| Formula | Space group | Functional | Result |
|---|---|---|---|
| Cs<sub>2</sub>EuF<sub>6</sub>K | #225 | ML-r2SCAN | CB1–CB2 separation within the CBM spin channel 3.9 eV |
| CaH<sub>3</sub>Rb | #221 | ML-r2SCAN + SOC | spin-splitting coefficient α for conduction electrons 0.000 eV Å |
| AlHS<sub>3</sub>Sr<sub>2</sub> | #107 | ML-r2SCAN | VB1–VB2 splitting 0.64 eV |
| BaSc<sub>2</sub>Se<sub>12</sub>Ti<sub>4</sub> | #162 | ML-r2SCAN+rVV10 | D<sub>calc</sub> 4.5 g cm⁻³ |
| AsMg<sub>2</sub>N<sub>3</sub>PuTh | #156 | ML-r2SCAN shifted to the HSE06 gap | birefringence Δn at long wavelengths 0.3 |
| Au<sub>2</sub>Ca<sub>5</sub>Pt<sub>2</sub> | #64 | ML-r2SCAN | (ρλ)_max (worst transport axis) 31 ×10⁻¹⁶ Ω m² |
| Ba<sub>5</sub>BiF<sub>17</sub>Ga | #194 | ML-r2SCAN | estimated V(∂E<sub>g</sub>^dir/∂V) -0.1 eV |
| ThMg3CrN2O11 | P212121 | ML-r2SCAN+U | estimated minimum direct energy gap 2.6 eV |
| BeFeH<sub>4</sub>MnO<sub>4</sub> | #33 | ML-r2SCAN | electron polaron coupling constant α 7 |
| AlSc<sub>2</sub>Zr<sub>5</sub> | #55 | ML-r2SCAN | D<sub>calc</sub> 5.3 g cm⁻³ |
| MgCu2Zn4 | I4/mmm | ML-r2SCAN | real part ε<sub>1</sub> of the complex permittivity for 633 nm light -17 |
| Al<sub>6</sub>FeTe<sub>10</sub> | #5 | ML-DD-r2SCANH with spin-orbit coupling | excess of the smallest direct bandgap over the fundamental bandgap at the DD-r2SCANH level 0.10 eV |
| Al<sub>9</sub>OTi<sub>2</sub> | #123 | ML-r2SCAN | density of states at the Fermi level 0.49 per eV per atom |
| Hf3NiTiSeAl3 | P-6 | ML-r2SCAN | imaginary dielectric function ε<sub>2</sub> (interband only) at 5 eV 10 |
| BO<sub>2</sub>Rb | #167 | ML-r2SCAN | longitudinal elastic wave velocity (v<sub>l</sub>) 3.8 km/s |
| AuCa<sub>2</sub>Rh<sub>3</sub> | #166 | ML-r2SCAN | imaginary dielectric function ε<sub>2</sub> (interband only) at 2 eV 20 |